Estimated by a model fitted to DFT

CoGe2(110) on AlAs(110) | surrogate r2SCAN+rVV10 (remark: this method failed a lab check: work of separation) | separation work 1.5 J/m2
fcc Co(100) on TaGe2(10-10) | surrogate r2SCAN+rVV10 | separation work 3.7 J/m2